Estimates, from a fitted model

compound | ML-estimated bandgap [eV]
Cl5Cs3Pb | 4.21
Pd2I2O | 1.05
LiLaO2 | 5.34
RbDy0.95Nd0.05S2 | 3.73
AsF3 (No. 62) | 6.30
EuTm2O3.75Se0.25 | 2.12
Cd0.5Zn0.9Te0.5Se0.1 | 1.17
Cs0.15Rb0.85SmMo2O8 | 3.76